Estimates only: a machine-learned model predicted what each named method would give, and no value below is a calculation or measurement. Some random noise has been added.

Going by ML-predicted HSE06, the binding energy (neutral pair from neutral constituents, energy cost of separating the pair) for Sb on the Sn site complexed with Mo on the Sn site (Sb_Sn–Mo_Sn) in rutile tin(IV) oxide should be about 1.60 eV.
With exchange and correlation described by ML-predicted r²SCAN, the relaxed separation work for N-terminated Ta$_2$N(11-21) coated with Mo(110), with H impurities at 6.9e14 cm⁻² at the boundary (remark: not checked against measurements) is about 2.37 J/m^2.
For a complex of carbon at the silicon position and an interstitial nitrogen atom in zinc blende SiGe (an ordered alloy), the pairing energy (positive means attraction) for neutral pair from neutral constituents expected from ML-predicted HSE06 is about 0.39 eV.
What does ML-predicted r2SCAN+rVV10 give for the relaxed work of separation (cost per unit area of detaching the film, with the impurity on the more favourable face) of Na(110) in contact with C54-type TiSi$_2$(001) across an interface containing 9.2 atoms/nm² of F (remark: this method has passed no lab check, and failed one on pairs that react)? 0.6 J/m^2.
Turning to the Nb_i defect at an interface site in the a-Ba$_{0.8}$La$_{0.2}$O$_{1.1}$/Si(001) stack (remark: an idealized interface; a learned potential made the glass), the ML-predicted r²SCAN interface segregation energy (referenced to the dopant inside the semiconductor, negative if the best interface site attracts it) amounts to 0.0 eV.
The ML-predicted HSE06 functional places the binding energy (positive if they attract) (between neutral defects) for a tellurium–sulfur defect pair (Te$_{\mathrm{As}}$–S$_{\mathrm{i}}$) in zinc blende AlAs (F$\bar{4}$3m, no. 216) at about 1.2 eV.
For reference, the ML-predicted r²SCAN interfacial segregation energy for the Co interstitial at the interface that Si(110) forms with TaB (remark: an idealized interface) is -1.9 eV.
Density functional theory with ML-predicted HSE06 puts the binding energy (neutral pair from neutral constituents, isolated defects minus complex) for C on Al's site next to N on As's site in zinc-blende AlAs (F-43m) at 0.5 eV.
For an extra Ta atom between lattice sites bound to a complex of one vacancy and one S on adjoining lattice sites in diamond cubic silicon (Fd-3m), the ML-predicted HSE06 neutral-interstitial binding energy is 3.2 eV.
Evaluating the relaxed work of adhesion for the Cu(111)-on-B-terminated HfB$_2$(0001) interface carrying 7.8e14 atoms/cm² of H (remark: this method has passed no lab check, and failed one on pairs that react) with ML-predicted r2SCAN+rVV10 gives about 2.30 J/m^2.
In ML-predicted HSE06, the complex binding energy for neutral defects (energy cost of separating the pair) associated with a complex of a Cl interstitial and a vanadium interstitial in rutile titania is about 2.63 eV.
For the binding energy (positive if they attract) (between neutral defects) for the complex formed by ruthenium on the titanium site and selenium on the oxygen site in anatase TiO2 (I41/amd), the ML-predicted HSE06 value is about 1.2 eV.
With the ML-predicted HSE06 functional, the pairing energy (neutral pair from neutral constituents, energy released on pairing) for the Al-Ba pair (Alᵢ–Ba(Mo)) in 2H-MoS₂ (No. 194) works out to about 2.27 eV.
